Output of a DFT surrogate for real and hypothetical materials

ML-r2SCAN+rVV10 gives Gd₃Cu₃Te₃Se₄ (P4₂/mmc) a Poisson ratio of 0.30.